# ML estimates (not first-principles results)

## AlCu2LaS4 (space group I222)
ML-r2SCAN meta-GGA results
⟨ωph⟩: 205 1/cm

## NdPt4Sn12 (space group Im-3)
ML-r2SCAN meta-GGA results
remark: probably metallic, and in good metals electrons carry most of the heat
lower limit of lattice thermal conductivity: 0.421 W/(m K)

## O3P2 (space group P1)
ML-r2SCAN+rVV10 results
elastic constant C66: 14.1 GPa

## AsS5Th5 (space group C2/m)
ML-r2SCAN+rVV10 results
vl: 4.25 km/s